{"formula": "MgO4Sc2", "sg": "Fd-3m, No. 227", "case": "for T = 300 K", "xc": "ML-r²SCAN+U", "isotope-pure lattice thermal conductivity (LTC) [W m-1 K-1]": 23.6}